Estimates, from a fitted model

For each compound: ML-estimated average atomic volume [Å³]; ML-estimated thermal conductivity κ [W/mK]; ML-estimated bulk modulus [GPa]; ML-estimated Debye temperature [K]; ML-estimated polycrystalline Young's modulus [GPa]
Nb3Ag2Cl9 is 22 1.1 30.3 190 38
Na2Ca2Ti6O15 is 11.6 2.1 136 580 170
CsLaTe2 is 43 1.2 25.1 150 36
La2Si(PO4)2(P2O7) is 13.1 2.8 90 470 110
Al24Fe12Mo3Sm3Te4 is 16.0 4.1 113 400 160
CoTaO4 is 10.9 5.3 199 500 260
La2Li0.9Cu0.1O4 is 13.8 2.4 107 390 140
Ta3IO7 is 15.2 2.5 106 300 140
GaNO2F4 is 12.6 1.9 19.9 280 34
Fe0.933Si1.9Al0.1 is 12.5 12 167 730 280
Al2Cr3HS8 is 17.3 2.1 76 380 100
Ce2InFe2 is 22 3.2 64 220 78
Y3Ge2Ni3 is 18.5 11 97 300 110
LiAl3As2Te2 (P-4m2, #115) is 26 8 51 280 63
CsLiCl2B3O2 is 19.4 1.6 18.5 240 30
KVH2O2F4 is 12.7 1.3 21.0 290 31
CsY3F10 is 14.7 2.2 72 360 90
NaInH6 is 12.4 2.0 14.5 280 25
K6La6Si3P2S23 is 25 1.0 31.7 250 42
Na2Zn18Ge17 is 19.0 11 64 300 90
BaRe2H2S9 is 22 1.2 20.1 190 29
Fe2CoPd0.7Si0.3 (F-43m, #216) is 12.4 39 181 390 190
RuSi3As3 (Cm) is 18.1 7.2 107 430 180
RbGe2CoH2O6Br is 15.2 1.6 42.1 290 48
Eu8C4N7O9 is 14.2 5.7 103 320 100
InAsH4O6 is 10.4 2.4 44.8 360 58
YbH2Br0.01Cl0.99O2 is 11.5 3.0 64 350 90
CsGa2P3Ru2O15 is 14.0 3.0 51 380 90
H3Ti4S2ClO3 is 12.5 3.3 58 410 100
Tl5ClO5 is 18.9 1.1 53 170 41
Nb2PH3O3 is 11.0 6.2 74 410 120
TlAs3S6Sn is 25 0.8 22.3 200 34